Estimates from a network trained on simulations for possibly hypothetical materials:

Task: estimate the ML-DFT-r2SCAN result for V$_3$Hf on an a-ZrO$_2$ substrate (remark: a learned potential made the glass; this method failed a lab check).
Answer: effective work function 3.79 eV